Q: What does ML-r2SCAN give for CoLa3Mg [P-1]?
A: The 550 nm reflectance is 59 %.

Task: estimate the ML-r2SCAN result for CaPdSn5 [P4/mmm].
Answer: 550 nm reflectance 72 %

Q: What does ML-r2SCAN give for MoCr2Ge [Pm]?
A: The 550 nm reflectance is 56 %.

Task: estimate the ML-r2SCAN result for Al2BaPd3 [Cmcm].
Answer: 550 nm reflectance 56 %

Q: What does ML-r2SCAN give for MgPt6V [P4/mmm]?
A: The 550 nm reflectance is 67 %.

Task: estimate the ML-r2SCAN result for AlCrMn [I4mm].
Answer: 550 nm reflectance 49 %

Q: What does ML-r2SCAN give for Ca3GePt2 [P-3m1]?
A: The 550 nm reflectance is 59 %.

Q: What does ML-r2SCAN give for La3N34Zr22 [R-3m]?
A: The 550 nm reflectance is 30 %.